Learned estimates of DFT results for possibly hypothetical materials (not simulated directly):

cesium tungstate (P-42m) (at 300 K) was studied in ML-r²SCAN+rVV10, where its isotope-pure lattice thermal conductivity (LTC) equals 0.68 W/m-K.
Within ML-r²SCAN+U, SrCa3H4O8 (C2/m) (at 300 K) is found to have an isotope-pure lattice thermal conductivity (LTC) of 2.75 W/m-K.
SrTi2O5 (C2/c) was studied in ML-DFT-r2SCAN, where its κ_L (avg., isotopically pure, 300 K, r2SCAN-BTE) equals 3.3 W/m-K.
Within ML-r²SCAN+rVV10, ZnSnSbP (I212121) (temperature: 300) is found to have a κ_L (avg., isotopically pure, 300 K, r2SCAN-BTE) of 14.1 W/m-K.
Within ML-DFT-r2SCAN, YAg6BiPd2O8 (C2/c) (temperature: 300) is found to have a κ_L (avg., isotopically pure, 300 K, r2SCAN-BTE) of 3.00 W/m-K.
hafnium oxysulfide (P4/nmm) was studied in ML-DFT-r2SCAN, where its κ_L (avg., isotopically pure, 300 K, r2SCAN-BTE) equals 13.6 W/m-K.
CaMoWS3 (P-1) (at 300 K) was studied in ML-r²SCAN+rVV10, where its isotope-pure lattice thermal conductivity (LTC) equals 4.2 W/m-K.
MnSnGeO6 (P42nm) (at 300 K) was studied in ML-r²SCAN+U, where its isotope-pure lattice thermal conductivity (LTC) equals 25.2 W/m-K.
Within ML-r²SCAN+U, MnBiTeO6 (P-31c) (at 300 K) is found to have an isotope-pure lattice thermal conductivity (LTC) of 4.1 W/m-K.
BaSr7Ca12P14N2 (C2/c) was studied in ML-r²SCAN+rVV10, where its κ_L (avg., isotopically pure, 300 K, r2SCAN-BTE) equals 1.91 W/m-K.
VOI3 (C2) (at 300 K) was studied in ML-r²SCAN+rVV10, where its isotope-pure lattice thermal conductivity (LTC) equals 1.26 W/m-K.
Zn3ScGaO6 (R3m) (at 300 K) was studied in ML-DFT-r2SCAN, where its isotope-pure lattice thermal conductivity (LTC) equals 21.7 W/m-K.
Within ML-r²SCAN+rVV10, ordered MnSe0.75S0.25 (R3m) is found to have a κ_L (avg., isotopically pure, 300 K, r2SCAN-BTE) of 6.4 W/m-K.
CaMoSbO6 (C2/c) (at 300 K) was studied in ML-r²SCAN+U, where its isotope-pure lattice thermal conductivity (LTC) equals 3.5 W/m-K.
Within ML-r²SCAN+rVV10, Sr4Al4Cu2SnSe11S2 (C2/c) is found to have a κ_L (avg., isotopically pure, 300 K, r2SCAN-BTE) of 0.61 W/m-K.
Within ML-DFT-r2SCAN, Na6(SO4)2IF (Fm-3m) (at 300 K) is found to have an isotope-pure lattice thermal conductivity (LTC) of 1.12 W/m-K.
Within ML-r²SCAN+rVV10, B8SbAs6N (P1) (at 300 K) is found to have an isotope-pure lattice thermal conductivity (LTC) of 99 W/m-K.
Ca3Hf2O7 (Cmcm) (at 300 K) was studied in ML-DFT-r2SCAN, where its isotope-pure lattice thermal conductivity (LTC) equals 3.8 W/m-K.
Within ML-r²SCAN+U, Ru6W4O27 (C2/m) (at 300 K) is found to have an isotope-pure lattice thermal conductivity (LTC) of 10.2 W/m-K.
ordered Hg0.2Zn0.8Se (I-4m2) (at 300 K) was studied in ML-DFT-r2SCAN, where its isotope-pure lattice thermal conductivity (LTC) equals 2.70 W/m-K.
Within ML-DFT-r2SCAN, Y14BiOsO32 (P1) is found to have a κ_L (avg., isotopically pure, 300 K, r2SCAN-BTE) of 4.6 W/m-K.
BeB2Se4 (I-42m) (at 300 K) was studied in ML-r²SCAN+rVV10, where its isotope-pure lattice thermal conductivity (LTC) equals 43 W/m-K.
Within ML-DFT-r2SCAN, La4MnOS6 (P63mc) (at 300 K) is found to have an isotope-pure lattice thermal conductivity (LTC) of 0.68 W/m-K.
BeGa2Hg6Se4S6 (Pmmn) was studied in ML-DFT-r2SCAN, where its κ_L (avg., isotopically pure, 300 K, r2SCAN-BTE) equals 0.46 W/m-K.